Estimated by a model fitted to DFT

compound  method  remark  work of interfacial separation per unit area [J/m^2]
B-terminated MgB$_{2}$(0001) (aluminium diboride type) with a Zr(0001) overlayer  ML-estimated r²SCAN+rVV10  this method has passed no lab check, and failed one on pairs that react  7.59